Room-temperature ML-estimated Poisson's ratio of ScZnGa$_{0.4}$Rh$_{0.6}$O$_{4}$: 0.31
Regarding Hf3Ti2N3O2, its ML-estimated polycrystalline Poisson's ratio is 0.28.